Estimated by a model fitted to DFT

Crystal & Space group & Case & Functional & Result \\
\hline
4H-SiC & P63mc & migration of the Ti_Si–Va_Si pair, 2+ charge state & estimated DFT-HSE06 & migration barrier 5.87 eV \\
diamond-cubic Ge & Fd-3m & Lu on Ge's site next to P on Ge's site & estimated DFT-HSE06 & association energy (positive means attraction) for Fermi energy at the conduction band edge 0.87 eV \\